Sr18CoPd2Rh6Au3 (Pmmn)
functional: ML-r2SCAN
elastic tensor component C$_{33}$: 50 GPa